Compound & Space group & Case & Theory & Remark & (0/-1) charge transition level above the VBM [eV] \\
\hline
GeS2 & P21/c & Sb on S's site & ML-HSE06 hybrid DFT & further charges may be stable & 2.2 \\
CsAuU2V2O12 & Pc & Mg on U's site & ML-DD-RSH-CAM & further charges may be stable & 2.0 \\
SiSe$_{2}$ (silicon diselenide) & Ibam & Se-site vacancy & ML-HSE06 hybrid DFT & further charges may be stable & 2.6 \\
Ga2Se3 & Cc & As on Se's site & ML-r2SCAN with HSE06 band edges & further charges may be stable & 0.5 \\
MgMoO$_{4}$ (magnesium molybdate) & C2/c & Mo-on-Mg antisite defect & ML-DD-RSH-CAM & further charges may be stable & 5.3 \\
triclinic CaSi$_{2}$O$_{5}$ & - & substitutional C impurity at the O site & ML-r2SCAN with HSE06 band edges & further charges may be stable & 3.4 \\
RuGe & P2$_{1}$3 & Ru-site vacancy & ML-HSE06 hybrid DFT & further charges may be stable & 0.0 \\
MgTi2O2(PO4)2 & P21/c & Dy on Ti's site & ML-HSE06 hybrid DFT & further charges may be stable; 4f levels left out & 1.4 \\
Zn2WO4 & C2/c & interstitial H & ML-DD-RSH-CAM & further charges may be stable & 1.8 \\
Pu$_{2}$H$_{4}$Se & R$\bar{3}$m & Se-on-Pu antisite defect & ML-HSE06 hybrid DFT & further charges may be stable & 1.1 \\
BaHf(BO$_{3}$)$_{2}$ & R$\bar{3}$c & substitutional Be impurity at the B site & ML-r2SCAN with HSE06 band edges & further charges may be stable & 1.4 \\
AgCuS (silver copper sulfide) & Pnma & substitutional P impurity at the S site & ML-r2SCAN with HSE06 band edges & further charges may be stable & 0.2 \\
Ca$_{3}$ZrSi$_{2}$O$_{9}$ & P2$_{1}$/c & substitutional Co impurity at the Zr site & ML-r2SCAN with HSE06 band edges & further charges may be stable & 2.0 \\
Na2P2S6 & P21/m & P vacancy & ML-r2SCAN+rVV10 with HSE06 band edges & further charges may be stable & 1.7 \\
NiCO3 & Pmmn & F on O's site & ML-r2SCAN with HSE06 band edges & further charges may be stable & 3.8 \\
BaIn2O4 & P21/c & Mg on In's site & ML-r2SCAN with HSE06 band edges & further charges may be stable & 0.8 \\
Tb2Ti2O5S2 & I4/mmm & Mn on Tb's site & ML-r2SCAN with HSE06 band edges & further charges may be stable; 4f levels left out & 0.7 \\
ordered In$_{0.5}$Ga$_{0.5}$N & Pmc2$_{1}$ & substitutional Eu impurity at the In site & ML-DD-RSH-CAM & further charges may be stable & 1.8 \\
YOF (yttrium oxyfluoride) & P4/nmm & substitutional N impurity at the O site & ML-r2SCAN with HSE06 band edges & further charges may be stable & 2.3 \\
K$_{2}$TeO$_{3}$ (potassium tellurite) & P$\bar{3}$ & K-site vacancy & ML-r2SCAN with HSE06 band edges & further charges may be stable & 1.4 \\
Ca2SiO4 & I4/mmm & Mn on Ca's site & ML-DD-RSH-CAM & further charges may be stable & 6.1 \\
AlF$_{3}$ (aluminum fluoride) & Cmcm & substitutional S impurity at the F site & ML-HSE06 hybrid DFT & further charges may be stable & 6.6 \\
Li$_{3}$Be$_{14}$Si$_{14}$Sb$_{7}$As$_{32}$ & P4$_{1}$ & substitutional In impurity at the Si site & ML-HSE06 hybrid DFT & further charges may be stable & 0.1 \\
C$_{4}$H$_{6}$NbN$_{3}$ & I$\bar{4}$2d & N-site vacancy & ML-HSE06 hybrid DFT & further charges may be stable & 2.7 \\